Approximate values: calculated results with some random noise added.

Applied to the I41/amd In2S3(001)/Ibam Ba2ZnBi2(011) heterojunction, approximate r2SCAN+rVV10 with HSE06 band edges gives the VBO (In2S3 − Ba2ZnBi2) as about -2.41 eV.
Going by approximate r2SCAN meta-GGA, the Em (3D, upper bound) for Ta interstitial migration in θ-aluminium oxide (C2/m, monoclinic, charge state +2, unpaired electrons: 1) should be about 2.7 eV.
In the approximate HSE06 hybrid DFT description of C on B's site next to C on N's site in h-BN (P63/mmc), the pair binding energy (positive = bound) for neutral pair from neutral constituents is 4.1 eV.
Estimated pair binding energy (positive = bound) for neutral pair from neutral constituents for H at an interstitial site paired with a S dopant on a N site in c-boron nitride (approximate HSE06 hybrid DFT): about 3.35 eV.
Turning to the BiOCl/PdS2 vdW heterojunction (remark: this method failed a lab check: barrier for holes), the approximate r2SCAN+rVV10 with HSE06 band edges VBO (PdS2 − BiOCl) amounts to about 1.7 eV.
Method: approximate HSE06 hybrid DFT; property: pair binding energy (positive = bound) for neutral pair from neutral constituents; structure: Ti on Hf's site next to Y on Hf's site in monoclinic HfO2 (P21/c); value: 0.17 eV.
In the case of substitutional B on Ge or Si sites at the Si0.75Ge0.25/Si(110) interface (1.19×10¹⁴ per cm²) (remark: the alloy is an ordered stand-in), the E(impurity at interface) − E(impurity in bulk Si) from approximate r2SCAN meta-GGA is about -0.09 eV.
We consider a Cl dopant on an O site paired with an Al dopant on a Zn site in wurtzite zinc monoxide (P63mc, hexagonal), for which the approximate r2SCAN meta-GGA lowest energy found at a separation of 4.57 Å relative to the nearest-neighbor pair (charge state +2) is -0.58 eV.
In the approximate PBE0 description of N at an interstitial site paired with a Nb dopant on a Hf site in monoclinic hafnium dioxide (remark: Nb_Hf–N_i(-2) can rearrange into a lower defect; Nb_Hf–N_i(-3) can rearrange into a lower defect; Nb_Hf–N_i can rearrange into a lower defect), the transition level ε(2−/3−) measured from the VBM is about 5.04 eV.
Note on Be in place of Ge or Si at the interface of Ge on Si(111) (1.95×10¹⁴ per cm²): E(impurity at interface) − E(impurity in bulk Si) with approximate r2SCAN meta-GGA is -1.11 eV.
Method: approximate HSE06 hybrid DFT; property: pair binding energy (positive = bound) for neutral pair from neutral constituents; structure: a Sn dopant on an In site paired with a Sn dopant on an In site in bixbyite indium sesquioxide; value: about -0.85 eV.
Going by approximate r2SCAN meta-GGA, the migration barrier in all three dimensions for migration of the Re_W–v_W pair in bcc wolfram (Im-3m, cubic) (remark: The final single points moved r2SCAN's barrier by +0.27 eV, so it depends on the k-points, or on which electronic state a run finds) should be about 2.02 eV.
The entry for the R-3m CdCN2(01-12)/I4/mmm Sr3Ti2O7(001) heterojunction records the approximate r2SCAN+rVV10 with HSE06 band edges VBO (CdCN2 − Sr3Ti2O7) as about 0.13 eV.
The lowest energy found at a separation of 4.34 Å relative to the nearest-neighbor pair (charge state 0) for a F dopant on an O site paired with a B dopant on a Si site in zircon-type hafnium(IV) silicate, according to approximate r2SCAN meta-GGA, is about 1.3 eV.
The approximate r2SCAN+rVV10 with HSE06 band edges result for the p-type Schottky barrier of P6/mmm YB2(11-20)/Fm-3m PbS(100) (remark: this method failed a lab check: a barrier's change between two metals on one substrate) is about 0.60 eV.
